# ML estimates for real and hypothetical materials

crystal; space group; method; maximum on-site magnetic moment [μB]
Ru-In compound RuIn4; Imma; ML-r²SCAN; 0.291
Sb2SnV4; R3; ML-r²SCAN; 1.77
LiMnP (lithium manganese phosphide); P4/nmm; ML-r2SCAN+rVV10; 3.75
Sr2AgSn2FeO6; Pnc2; ML-r2SCAN+U; 3.82
Ru-Pt compound RuPt2; P4/mmm; ML-GGA-PBEsol; 0.40
NiHfO3 (nickel hafnium oxide); P2_1; ML-r2SCAN+U; 1.68
MoCu3Si8P12; P1; ML-r²SCAN; 1.30
V3F4Co; Im-3m; ML-r²SCAN; 2.31